Machine-learning estimates, not calculations

When Sn_i diffusion in gallium nitride (net charge 0) is calculated with surrogate HSE06, the migration barrier is 1.43 eV.
When vacancy-mediated Sn diffusion on the Ge sublattice in germanium (doubly positive) is calculated with estimated HSE06, the migration barrier is 1.34 eV.
When Lu_i diffusion in aluminum nitride (triply positive) is calculated with estimated r2SCAN, the migration barrier is 1.55 eV.
When Cr migration by the vacancy mechanism in SiC (P63mc) (4H, on Si's site, paired with a vacancy of Si, charge -2) is calculated with ML-estimated r2SCAN, the migration barrier is 3.66 eV.
When In_i diffusion in fluorite-type calcium fluoride (Fm-3m) (singly positive) is calculated with ML-HSE06, the migration barrier is 1.13 eV.
When interstitial vanadium diffusion in zircon-type ZrSiO4 (I4_1/amd) (doubly positive) is calculated with ML-estimated r2SCAN, the migration barrier is 0.91 eV.
When W migration by the interstitial mechanism in Sc2O3 (Ia-3) (bixbyite, charge +3) is calculated with ML-estimated HSE06, the migration barrier is 2.3 eV.
When vacancy-mediated Ru diffusion on the Si sublattice in orthorhombic nickel monosilicide (Pnma) is calculated with ML-r2SCAN, the migration barrier is 1.82 eV.
When Y_i diffusion in hexagonal boron nitride (P6_3/mmc) (singly positive) is calculated with surrogate HSE06, the migration barrier is 0.33 eV.
We ran ML-predicted HSE06 on W_i diffusion in θ-aluminum oxide (C2/m) (net charge +4) and found that its migration barrier is 1.8 eV.
When vacancy-mediated Si diffusion on the Zn sublattice in zinc-blende ZnS (F-43m) (net charge 0) is calculated with surrogate r2SCAN, the migration barrier is 2.09 eV.
When F migration by the vacancy mechanism in BeO (P63mc) (wurtzite, on O's site, paired with a vacancy of O, charge +1) is calculated with surrogate r2SCAN, the migration barrier is 4.65 eV.